Estimates, from a fitted model

Each compound, then its ML-estimated compression modulus [gigapascals]
RuPtSb, 191
CoKCl3, 22.1
W0.99Mo0.01C0.98, 399
K1.32Na0.68NiC2O6, 55
Mo3N2O14 (Cc), 30.0
In4DyAs12, 55
W3Al2C, 258
Ni6Sr2O9, 143
Ru2RbS4 (P21/c), 43.3
Ag4TeO, 65
Ni2YGeB2 (I4/mmm), 165
Ba2NiO2Zn2Se2 (I4/mmm), 63
Li0.4Na0.6CdZn2F7, 75
Dy2P, 77
NiSrP, 81
AgTlKS3As, 20.1
MnGeH6O6, 64
CaFe2As1.82P0.18, 66
Ga2Hg0.9Zn0.1S4, 48.6
InH11Cr2O13 (P21/c), 26.9
N5Cl4, 6.4
Sc2SrNd2O7, 152
NiH2S2, 29.8
K2H3C2S2N3, 11.9
ZrCu3, 124
TmAs5, 62
SnSc4Se3, 76
Sr3Rh(ZrN)3, 90
Al0.21Fe0.79O2H, 147
Zr2Sr3Na3Ba6F29, 54
Cr0.7Fe0.3, 198
lead hexafluorozirconate, 54